compound & symmetry & system & functional & remark & result \\
\hline
HgTb2PdO5 & Pnma, No. 62 & - & ML-HSE06 & 4f levels left out & predicted energy gap 2.76 eV \\
Li4Zn3Ga & P-4m2 & - & ML-r2SCAN & - & shear modulus 35.5 GPa \\
ThSe3 in bilayer form & - & - & ML-r2SCAN+rVV10 & this method failed a lab check & W_sep 0.277 J m-2 \\
cubic LaAlO3(110)/orthorhombic BaPdS2(110) heterointerface & - & - & ML-r2SCAN+rVV10 with HSE06 band edges & - & valence band step from BaPdS2 to LaAlO3 -2.36 eV \\
monolayer InSe supported on AuIn2(111) & - & - & ML-r2SCAN+rVV10 & - & unrelaxed separation energy per unit area 0.34 J m-2 \\
Ti3Fe54As2F & P-3m1, No. 164 & - & ML-r2SCAN & - & shear modulus 64 GPa \\
ScSb2O5N & P2_1/c, No. 14 & - & ML-HSE06 & - & predicted energy gap 3.43 eV \\
CaTi2F10 & C2/m & (001) surface & ML-r2SCAN & - & VBM depth below vacuum 10.18 eV \\